# Surrogate-model predictions for real and hypothetical materials

ML-DFT (r2SCAN) gives Y$_2$AuSi$_3$ (yttrium gold silicide) in Fmmm, No. 69 a predicted E$_{gap}$ of 0.00 eV.
ML-DFT (r2SCAN) predicts that a neutral Ca vacancy in Ca3SiO in Imma (Ca-rich) has an E$_f$ of 1.72 eV.